Surrogate-model predictions

B13C2(01-12) on top of MgSiAs2(100) was studied in ML-r2SCAN+rVV10 (remark: this method failed a lab check: work of separation), where its work of separation W_sep equals 2.89 J/m2.
Within ML-r2SCAN+rVV10, TaNi2(112) on top of TiW(110) [bcc (110)] is found to have a work of separation W_sep of 4.81 J/m2.
KHgF3(100) on top of CaTiO3(100) was studied in ML-r2SCAN+rVV10, where its work of separation W_sep equals 1.59 J/m2.
Within ML-r2SCAN+rVV10, a film of Al3Sc(111) on Nb-terminated Nb2AlC(0001) (211 MAX type) (remark: this method has passed no lab check, and failed one on pairs that react) is found to have a work of separation W_sep of 3.93 J/m2.